Estimates for ideal, clean interfaces

## film of Ti5Se4(110) on Nb3B4(001)
ML-estimated r²SCAN+rVV10 results
interface separation energy: 2.56 J/m2

## film of FePt(100) on ZrOS(110)
ML-estimated r²SCAN+rVV10 results
remark: this method failed a lab check: work of separation
interface separation energy: 1.72 J/m2

## film of Ti3O(0001) on Y5Si3(0001)
ML-estimated r²SCAN+rVV10 results
interface separation energy: 3.11 J/m2

## film of Ir3Si(110) on Ta2O5(110)
ML-estimated r²SCAN+rVV10 results
remark: this method failed a lab check: work of separation
interface separation energy: 1.58 J/m2

## film of ZnO(10-10) on Cs2Se3(110)
ML-estimated r²SCAN+rVV10 results
interface separation energy: 0.57 J/m2

## P63/mmc TiSe(10-10) on Fm-3m ScS(100)
ML-estimated r²SCAN+rVV10 results
interface separation energy: 0.44 J/m2

## film of Pd(111) on HoRh(110)
ML-estimated r²SCAN+rVV10 results
interface separation energy: 3.81 J/m2

## F-43m CdSe(110) on I-42m Cu2CdGeTe4(110)
ML-estimated r²SCAN+rVV10 results
interface separation energy: 0.65 J/m2

## film of Ti3B4(001) on Mg(0001)
ML-estimated r²SCAN+rVV10 results
interface separation energy: 1.88 J/m2

## film of SrMg(110) on Sr3SiO(010)
ML-estimated r²SCAN+rVV10 results
remark: this method failed a lab check: work of separation
interface separation energy: 0.9 J/m2

## film of Mo(100) on V5Si3(110)
ML-estimated r²SCAN+rVV10 results
interface separation energy: 5.01 J/m2

## film of AgCd2GaS4(110) on HfS2(0001)
ML-estimated r²SCAN+rVV10 results
interface separation energy: 0.23 J/m2

## R-3c LaCuO3(11-20) on Ama2 Sr2GeSe4(100)
ML-estimated r²SCAN+rVV10 results
remark: this method failed a lab check: work of separation
interface separation energy: 0.68 J/m2

## film of WTe2(001) on SrNiF6(11-20)
ML-estimated r²SCAN+rVV10 results
remark: this method failed a lab check: work of separation
interface separation energy: 0.51 J/m2

## Ru(0001) on an Y2Si2O7(110) substrate
ML-estimated r²SCAN+rVV10 results
remark: this method failed a lab check: a work of adhesion's change between two substrates
work of interfacial separation per unit area: 1.08 J/m2

## film of Pt2Si(101) on V2O5(001)
ML-estimated r²SCAN+rVV10 results
remark: this method failed a lab check: work of separation
interface separation energy: 0.78 J/m2

## film of β-W(100) on YB2(10-11)
ML-estimated r²SCAN+rVV10 results
interface separation energy: 4.29 J/m2

## P-3m1 SrZn2As2(10-11) on Pmmm KAuO2(010)
ML-estimated r²SCAN+rVV10 results
interface separation energy: 0.21 J/m2

## Cu3Au(111) on Ti5Si3(10−10) (Mn5Si3 structure)
ML-estimated r²SCAN+rVV10 results
remark: this method has passed no lab check, and failed one on pairs that react
work of interfacial separation per unit area: 3.23 J/m2

## film of Nb3Au(110) on SrO2(001)
ML-estimated r²SCAN+rVV10 results
remark: this method failed a lab check: work of separation
interface separation energy: 6.7 J/m2

## film of Ca3Ti2O7(100) on CuCl(100)
ML-estimated r²SCAN+rVV10 results
interface separation energy: 0.96 J/m2

## Ga(010) on a Na2O(110) substrate
ML-estimated r²SCAN+rVV10 results
remark: this method failed a lab check: a work of adhesion's change between two substrates
work of interfacial separation per unit area: 1.21 J/m2

## film of AuSn4(010) on Rb2HgO2(001)
ML-estimated r²SCAN+rVV10 results
remark: this method failed a lab check: work of separation
interface separation energy: 0.28 J/m2

## Li(110) on a BeO(10−10) substrate
ML-estimated r²SCAN+rVV10 results
remark: this method failed a lab check: a work of adhesion's change between two substrates
work of interfacial separation per unit area: 0.65 J/m2